However they are worded, all statements below give machine-learned estimates of the named method's results, not calculations or measurements. Some random noise has been added.

Using surrogate r2SCAN meta-GGA, we find that the work of separation (relaxed, with the impurity staying on whichever surface gives the lower energy) for Pd(111) bonded to baddeleyite-structured ZrO₂(111) with boron at 1/3 monolayer coverage in between (remark: not checked against measurements) is about 0.98 J/m2.
Turning to an interface holding sulfur at a dose of 1.3e15 cm^-2 between Au(111) and Ta-terminated Ta₂N(0001) (remark: this method has passed no lab check, and failed one on pairs that react), the surrogate r²SCAN+rVV10 relaxed separation energy per unit area amounts to 0.69 J/m2.
Entry for an overlayer of Ru(0001) on Hf-terminated HfB₂(0001) with 1.2e15 atoms/cm² of nitrogen at the buried interface (remark: not checked against measurements): surrogate r2SCAN meta-GGA impurity-modified work of separation = about 1.89 J/m2.
With exchange and correlation described by surrogate r²SCAN+rVV10, the impurity-modified work of separation for the Pt(111)/polar orthorhombic hafnia-structured ZrO₂(210) junction incorporating oxygen at a dose of 8.6e14 cm^-2 (remark: this method failed a lab check: a work of adhesion's change between two substrates) is about 0.8 J/m2.
Applied to an interface holding hydrogen at 1.40 monolayer coverage between Na(110) and TaB(111) (remark: this method has passed no lab check, and failed one on pairs that react), surrogate r²SCAN+rVV10 gives the relaxed separation work (lower of the values for leaving the impurity on the film or on the substrate) as about 1.17 J/m2.
For reference, the surrogate r²SCAN+rVV10 relaxed separation work (lower of the values for leaving the impurity on the film or on the substrate) for Au(001) bonded to HfGeO₄(001) with 8.5 hydrogen atoms per square nanometre in between (remark: this method failed a lab check: a work of adhesion's change between two substrates) is 0.6 J/m2.
Note that the surrogate r2SCAN meta-GGA relaxed interfacial work of separation for Nb-terminated NbB₂(0001) coated with Cu(111), with 2.7 atoms of boron per square nanometre at the boundary (remark: not checked against measurements) is 3.73 J/m2.
If surrogate r2SCAN meta-GGA is used for Re(0001) on MoO₂(010) with 13.7 atoms/nm² of hydrogen trapped beneath the film (remark: not checked against measurements), the resulting relaxed separation energy per unit area is 0.2 J/m2.
For a layer of Pd(111) on a substrate of NbN(001) with 8.3e14 oxygen atoms per square centimetre sandwiched between them (remark: not checked against measurements), the surrogate r2SCAN meta-GGA work of separation is 0.8 J/m2.
With the surrogate r²SCAN+rVV10 functional, the work of separation after relaxation for Ni(001) on Y₂SiO₅(001) with 1.2e15 phosphorus atoms per square centimetre trapped beneath the film (remark: this method failed a lab check: a work of adhesion's change between two substrates) works out to 1.1 J/m2.
If you need the relaxed work of separation (impurity left on the energetically preferred surface) for the Ag(001)/Sc₂O₃(110) junction incorporating 0.19 ML of nitrogen (remark: this method failed a lab check: a work of adhesion's change between two substrates), surrogate r²SCAN+rVV10 gives 0.7 J/m2.
Checked the surrogate r²SCAN+rVV10 work of separation after relaxation for the Rh(111)-on-baddeleyite-structured ZrO₂(-111) interface carrying nitrogen at 0.80 monolayer coverage (remark: this method failed a lab check: a work of adhesion's change between two substrates) and got 0.4 J/m2.
What does surrogate r2SCAN meta-GGA give for the relaxed adhesion energy (work per area to split the interface, minimized over which surface keeps the impurity) of the Bi(0001)/tungsten carbide-structured TaN(10-10) interface with a sheet density of 8.9e14 oxygen atoms per cm² (remark: not checked against measurements)? about 0.6 J/m2.
The surrogate r²SCAN+rVV10 prediction for the work of adhesion (energy per area to part the interface into relaxed surfaces, leaving the impurity where the energy is lower) of RuAl(110) deposited over an amount of sulfur equivalent to 0.75 ML on MoB(112) (remark: this method has passed no lab check, and failed one on pairs that react) is 2.0 J/m2.
Method: surrogate r2SCAN meta-GGA; property: relaxed separation energy per unit area; structure: a film of Al₃Sc(111) on C54-structured TiSi₂(111) with a sheet density of 4.5e14 magnesium atoms per cm² at the interface (remark: not checked against measurements); value: 1.57 J/m2.
Density functional theory with surrogate r2SCAN meta-GGA puts the relaxed film-substrate work of separation for Cr(110) on N-terminated tungsten carbide-structured TaN(0001) with 7.4e14 magnesium atoms per square centimetre where the two meet (remark: not checked against measurements) at about 1.9 J/m2.
Going by surrogate r²SCAN+rVV10, the relaxed work of separation (cost per unit area of detaching the film, with the impurity on the more favourable face) for a layer of Pb(001) on a substrate of TaSi₂(11-21) with nitrogen at 1.40 monolayer coverage sandwiched between them (remark: this method has passed no lab check, and failed one on pairs that react) should be 0.5 J/m2.
Here the work of separation after relaxation for the Rh(111)/Ti-terminated Ti₃SiC₂(0001) interface after the addition of a sheet density of 5.3e14 sulfur atoms per cm² (remark: this method has passed no lab check, and failed one on pairs that react) is given by surrogate r²SCAN+rVV10 as 2.09 J/m2.
